Approximate values: calculated results with some random noise added.

The band offset VBM(film) − VBM(substrate) that approximate r2SCAN+rVV10 with HSE06 band edges assigns to Cmce Bi2TeO6(010) on P21/m ZrS3(001) is about -1.29 eV.
The approximate r2SCAN+rVV10 with HSE06 band edges band offset VBM(film) − VBM(substrate) for a GeO2 (10-10) (P3_121)/FeP2 (001) (Pnnm) stack is about -2.4 eV.
The band offset VBM(film) − VBM(substrate) that approximate r2SCAN+rVV10 with HSE06 band edges assigns to I-42m Ag2ZnSnS4(001) on Amm2 KNbO3(100) is about 2.2 eV.
The predicted band offset VBM(film) − VBM(substrate) for a SrMg2Sb2 (0001) (P-3m1)/As2Te3 (001) (C2/m) stack, using approximate r2SCAN+rVV10 with HSE06 band edges, is 0.5 eV.
Question: For a Bi2SiO5 (100) (Cmc2_1)/GdTaO4 (001) (P2/c) stack (remark: 4f levels left out), what is the band offset VBM(film) − VBM(substrate) in approximate r2SCAN+rVV10 with HSE06 band edges? Answer: -0.08 eV.
Turning to F-43m AlSb(100) on P212121 As2O5(100), the approximate r2SCAN+rVV10 with HSE06 band edges band offset VBM(film) − VBM(substrate) amounts to 2.3 eV.
If approximate r2SCAN+rVV10 with HSE06 band edges is used for P42/n Ag4SiO4(110) on P42/mnm MgTa2O6(101), the resulting band offset VBM(film) − VBM(substrate) is 2.23 eV.
Property: band offset VBM(film) − VBM(substrate); system: F-43m GaSb(100) on Cmce Ba2PdF6(100); approximate r2SCAN+rVV10 with HSE06 band edges value: 3.6 eV.
We consider a MgAl2O4 (110) (Fd-3m)/InP (110) (F-43m) stack, for which the approximate r2SCAN+rVV10 with HSE06 band edges band offset VBM(film) − VBM(substrate) is -3.0 eV.
For reference, the approximate r2SCAN+rVV10 with HSE06 band edges band offset VBM(film) − VBM(substrate) for a CuAlTe2 (110) (I-42d)/CdS (110) (F-43m) stack is about 1.3 eV.
Approximate r2SCAN+rVV10 with HSE06 band edges puts the band offset VBM(film) − VBM(substrate) for P63/mmc MoSe2(0001) on F-43m InAs(111)A at -0.88 eV.
According to approximate r2SCAN+rVV10 with HSE06 band edges, the band offset VBM(film) − VBM(substrate) for a Pr2O3 (0001) (P-3m1)/ZnS (0001)A (P6_3mc) [4H polytype] stack (remark: 4f levels left out) equals about -1.2 eV.
